Output of a DFT surrogate for materials that may not exist:

crystal & theory & shortest interatomic distance across the interface [Å] \\
\hline
R-3c AlF3(01-12) on C2/c Ta2O5(110) & ML-r²SCAN+rVV10 & 1.9 \\